CeCuS2 in P2_1/c, at 300 K by ML-r2SCAN+rVV10 → isotopically pure lattice thermal conductivity 1.4 W/m·K
Cs4ZnBi2 in P2_1/c, temperature: 300 by ML-DFT (r2SCAN) → κ_L (avg., isotopically pure, 300 K, r2SCAN-BTE) 0.26 W/m·K